Surrogate-model predictions

| Formula | Space group | System | Method | Remark | Result |
|---|---|---|---|---|---|
| monoclinic HfO2 | - | Nb at a site normally held by Hf directly beside the Mn interstitial | ML-estimated HSE06 | - | binding energy for all-neutral constituents 0.45 eV |
| monoclinic ZrO2 | - | Ba on Zr's site next to F on O's site | ML-estimated HSE06 | - | binding energy for Ba_Zr(+1) + F_O(+1) → Ba_Zr–F_O(+2) 0.42 eV |
| 4H-SiC | - | O_Si substitution beside Be in place of one Si atom | ML-predicted HSE06 | shallow levels aren't counted | transition level for +1/0 relative to the VBM 0.28 eV |
| α-Al2O3 | R-3c | one F atom in place of a host O atom paired with Be substituting for Al at nearest-neighbour distance | estimated HSE06 | - | binding energy (positive if they attract) (Be_Al(-1) + F_O(-1) → Be_Al–F_O(-2)) 0.14 eV |